Surrogate-model predictions for known or invented materials (not first-principles results)

[ML-r²SCAN on a learned potential's paths] Ag2HfSnS4 (silver hafnium tin sulfide) (I-42m), Ag diffusing interstitially, ion charge: 1, path: the easiest: migration energy = 0.10 eV
[ML-r2SCAN meta-GGA] PdCu6Au intermetallic (P-6m2): formation energy per atom = -0.05 eV atom⁻¹
[ML-r2SCAN meta-GGA] LaGe3 (Pm-3m), (110) surface: work function Φ = 3.78 eV
[an ML model of a learned potential] amorphous SiO2–La2O3–MgO (89.2 mol% SiO2, 7.5 mol% La2O3, 3.2 mol% MgO): density = 2.79 g/cm^3